# Surrogate-model predictions for known or invented materials (not first-principles results)

Formula & Space group & Functional & Hole mass [m_e] \\
\hline
F6 K1 Mn1 Re2 & P-1 & ML-r2SCAN+U+rVV10 & 7.5 \\
K4 La3 S8 Sc1 & P1 & ML-r2SCAN+rVV10 & 2.02 \\
ordered NaInTe1.5S0.5 & I-42d & ML-r2SCAN+rVV10 & 0.71 \\
C10H12MnN6O2Se2 & P21/c & ML-r2SCAN+rVV10 & 9.9 \\
Ge20 H16 N4 O16 Y2 & P-1 & ML-r2SCAN+rVV10 & 3.9 \\
Ca27 Po2 S25 & Immm & ML-r2SCAN meta-GGA & 0.88 \\
Cd1 H13 Li5 Mn1 Rb3 & I222 & ML-r2SCAN meta-GGA & 8.2 \\
Tl2NF3 & C2/m & ML-r2SCAN+rVV10 & 1.83 \\
NaNi2(SeO4)2(OH)·H2O & Cm & ML-r2SCAN+U & 5.0 \\
CaGa2O4 & Pna21 & ML-r2SCAN meta-GGA & 10.9 \\
Ga2 O6 U1 & Pa-3 & ML-r2SCAN meta-GGA & 3.6 \\
O9 Sc4 V2 & P-3c1 & ML-r2SCAN+U & 16.0 \\